Zr2Cu3Ir in R-3m, (02-21) surface / an ML model of the study of adsorption in HSE06+D4 (starting from r²SCAN's structures) / ΔE_ads(CO) at the HSE06-D4 level -2.60 eV
La8CdIn3Cu3Pd in Cm, monoclinic / ML-r2SCAN / ΔHf -0.42 eV per atom
KPaSe2S in P4/mmm / ML-HSE06 / predicted energy gap 1.57 eV
SrCaTiBiSbO9 in P1, triclinic / ML-r2SCAN / ε∞ 4.80
BiVO4 in Cm, (100) surface / ML-r2SCAN / surface energy σ 0.46 J m-2
Cu alloyed with Ti (T = 700 K) / ML-r2SCAN / free energy change per solute atom on segregation from the bulk to grain boundaries -0.43 eV
ScInMoO6 in Immm, orthorhombic, neutral Mo vacancy (VMo), μ_Mo at the Mo-rich limit / ML-r2SCAN / ΔEf 13.91 eV
Ta-Zr-Bi-Ga-O glass (cation ratio Ta:Zr:Bi:Ga = 50:22:21:7) / ML-r²SCAN+rVV10 (remark: a learned potential made the glass) / ρ 7.40 g cm⁻³
Fe(110) deposited on NiSi(210) (MnP structure) / ML-r²SCAN+rVV10 (remark: this method failed a lab check) / interfacial work of separation 3.80 J m-2
In0.8125Ga0.1875As0.4375P0.5625–AlP1−xSbx (x = 0.125) heterointerface (substrate: In0.375Al0.625As(001)) / ML-HSE06 with spin–orbit coupling (remark: this method failed a lab check) / ΔEc (AlP0.875Sb0.125 relative to In0.8125Ga0.1875As0.4375P0.5625) 0.14 eV
Fm-3m Ag(111) on P3221 SiO2(10-10) / ML-r²SCAN+rVV10 with HSE06 band edges (remark: this method failed a lab check) / n-type Schottky barrier height 3.96 eV
YMg3Si3Sb6As in R-3, rhombohedral / ML-G0W0 with spin-orbit coupling / predicted energy gap 1.18 eV
K6HgTe4 in P6_3mc, hexagonal / ML-r²SCAN and r²SCAN+rVV10 / ε∞ 4.32
RhSi3 on amorphous ZrO2 / ML-r2SCAN (remark: a learned potential made the glass; this method failed a lab check) / effective work function (EWF) 3.87 eV
Sr6PRu3Pt6Au3 in Cmcm, orthorhombic / ML-HSE06 / predicted energy gap 0.00 eV
Mn7CdFe32Te32 in I4mm, tetragonal / ML-r²SCAN+rVV10 / mh* 2.30 m0
Ta5Si3/AlGaN2(10-10) interface / ML-r2SCAN / interface energy E_int 2.07 J m-2
silver-silicon-tellurium glass (24 at.% Ag, 31 at.% Si and 45 at.% Te) / ML-r²SCAN with HSE06's shift (remark: a learned potential made the glass; this method failed a lab check) / predicted optical band gap Eg from the Tauc plot 0.67 eV
KNaMgS2 in C2/c, monoclinic / ML-r2SCAN / average electron effective mass 0.32 m0
Cu(100)/single-layer Bi2Se3 contact / ML-r²SCAN+rVV10 with HSE06 band edges (remark: this method failed a lab check) / n-type Schottky barrier height -0.80 eV
AlF3(11-20) covered by Co2AlSi2(01-11) / ML-r²SCAN+rVV10 with HSE06 band edges (remark: this method failed a lab check) / n-type Schottky barrier height 2.82 eV
CuVO3 in Pna21, (100) surface / ML-r²SCAN+U / surface energy σ 0.64 J m-2
Pt4Ni2V3 in C2/m, monoclinic / ML-r2SCAN / bulk elastic modulus 234 GPa
WSe2(0001) covered by Hf(0001) / ML-r²SCAN+rVV10 with HSE06 band edges (remark: this method failed a lab check) / n-type Schottky barrier height 0.59 eV